Surrogate-model predictions

cubic CoSi(100)/cubic Cs₂GeF₆(111) by ML-estimated r2SCAN+rVV10 (remark: this method failed a lab check: work of separation) => work of separation 0.27 J/m²
L12 Ni₃Si(111)/rock-salt CdO(100) by ML-estimated r2SCAN+rVV10 (remark: this method failed a lab check: work of separation) => work of separation 1.59 J/m²
Sr(111)–HfO₂(100) (polar orthorhombic hafnia type) interface by ML-estimated r2SCAN+rVV10 (remark: this method failed a lab check: a work of adhesion's change between two substrates) => work of separation 1.36 J/m²
cubic V₃Si(100)/hexagonal VB₂(101̄2) by ML-estimated r2SCAN+rVV10 => work of separation 4.53 J/m²